C2H7ClN4O4S (space group P-1, triclinic) was studied in ML-r2SCAN+rVV10, where its mean electron effective mass equals 6.8 electron masses.

amorphous Ge22B30S48 was studied in ML-r2SCAN (remark: a learned potential made the glass), where its static dielectric constant equals 10.5.